crystal & space group & system & theory & ΔE for site exchange of a nearby atom pair [eV] \\
\hline
ZrV2C & Immm & Zr and V on each other's sites, charge: 0 & ML-DFT-r2SCAN & 1.7 \\
B2GaTa5 & I4/mcm, tetragonal & paired B-on-Ga and Ga-on-B antisites, charge: 0 & ML-DFT-r2SCAN & 2.1 \\
Be8Cu3Si & P3m1, trigonal & paired Be-on-Cu and Cu-on-Be antisites, charge: 0 & ML-DFT-r2SCAN & 0.0 \\
C8IrSc16 & P-3m1, trigonal & paired Ir-on-C and C-on-Ir antisites, charge: 0 & ML-DFT-r2SCAN & 0.6 \\
PSbSnZn & Cc, monoclinic & paired P-on-Zn and Zn-on-P antisites, charge: 0 & ML-r2SCAN+rVV10 & 2.7 \\
GdO12Y7 & I2_12_12_1, orthorhombic & paired O-on-Y and Y-on-O antisites, charge: 0 & ML-DFT-r2SCAN & 9.5 \\
GeO7TeV2 & Pm-3, cubic & paired Ge-on-V and V-on-Ge antisites, charge: 0 & ML-r2SCAN+U & 0.8 \\
Fe3Sn & P4/mmm, tetragonal & paired Sn-on-Fe and Fe-on-Sn antisites, charge: 0 & ML-DFT-r2SCAN & 1.2 \\
KOsH3 & Pnma & K and Os on each other's sites, charge: 0 & ML-DFT-r2SCAN & 5.0 \\
O32OsZr15 & P1, triclinic & paired Zr-on-Os and Os-on-Zr antisites, charge: 0 & ML-r2SCAN+U & 0.2 \\
TlPbAs3S6 & Fdd2 & Pb and As on each other's sites, charge: 0 & ML-DFT-r2SCAN & 0.9 \\
AlAu2FeO4 & C2/m, monoclinic & paired Al-on-Fe and Fe-on-Al antisites, charge: 0 & ML-r2SCAN+U & 0.0 \\
Sc6RhInTe & P-6 & In and Rh on each other's sites, charge: 0 & ML-DFT-r2SCAN & 1.0 \\
Ga3Zn & Pm-3m, cubic & paired Ga-on-Zn and Zn-on-Ga antisites, charge: 0 & ML-DFT-r2SCAN & 0.1 \\
GdO4Ta & Pnc2, orthorhombic & paired Gd-on-Ta and Ta-on-Gd antisites, charge: 0 & ML-DFT-r2SCAN & 2.4 \\
GaPdY & Pnma, orthorhombic & paired Ga-on-Pd and Pd-on-Ga antisites, charge: 0 & ML-DFT-r2SCAN & 0.7 \\
Au2In3 & I4/mmm & In and Au on each other's sites, charge: 0 & ML-DFT-r2SCAN & 0.9 \\
Ni5Pt4Cu4 & I4/m & Pt and Ni on each other's sites, charge: 0 & ML-DFT-r2SCAN & 0.0 \\
AgAl3Sr & Cmcm, orthorhombic & paired Al-on-Ag and Ag-on-Al antisites, charge: 0 & ML-DFT-r2SCAN & 0.1 \\
S8Sc6Ti & Fm-3m, cubic & paired Ti-on-S and S-on-Ti antisites, charge: 0 & ML-DFT-r2SCAN & 6.8 \\
InRh2 & Fd-3m, cubic & paired Rh-on-In and In-on-Rh antisites, charge: 0 & ML-DFT-r2SCAN & 1.9 \\
Ga2MnO5 & Cmcm, orthorhombic & paired Ga-on-Mn and Mn-on-Ga antisites, charge: 0 & ML-DFT-r2SCAN & 0.5 \\
O7SbY3 & Cmcm, orthorhombic & paired Y-on-Sb and Sb-on-Y antisites, charge: 0 & ML-DFT-r2SCAN & 2.3 \\
B2Ba3O10PtY2 & P-1, triclinic & paired B-on-Pt and Pt-on-B antisites, charge: 0 & ML-DFT-r2SCAN & 3.6 \\
CSbZr2 & P6_3/mmc, hexagonal & paired Zr-on-Sb and Sb-on-Zr antisites, charge: 0 & ML-DFT-r2SCAN & 4.5 \\
TcNiP2 & P63/mmc & Ni and Tc on each other's sites, charge: 0 & ML-DFT-r2SCAN & 2.4 \\
AuHf2P & R-3m, rhombohedral & paired Au-on-Hf and Hf-on-Au antisites, charge: 0 & ML-DFT-r2SCAN & 3.1 \\
AlCNb3 & Pm-3m, cubic & paired Al-on-Nb and Nb-on-Al antisites, charge: 0 & ML-DFT-r2SCAN & 1.6 \\
Fe3Mo & P4/mmm, tetragonal & paired Mo-on-Fe and Fe-on-Mo antisites, charge: 0 & ML-DFT-r2SCAN & 0.1 \\
AsP2S3Sc6 & C2/m, monoclinic & paired S-on-As and As-on-S antisites, charge: 0 & ML-r2SCAN+rVV10 & 0.2 \\
Cu3S4Sb & I-42m, tetragonal & paired Cu-on-Sb and Sb-on-Cu antisites, charge: 0 & ML-DFT-r2SCAN & 1.6 \\
W5Se6S4 & Cmcm & W and Se on each other's sites, charge: 0 & ML-r2SCAN+rVV10 & 8.5 \\